A fitted model's guesses

[ML-r²SCAN+rVV10] Ba13H18O6 (C2): CBM effective mass = 2.29 m0
[ML-DFT-r2SCAN] Cu3AgP8 (P21): CBM effective mass = 0.48 m0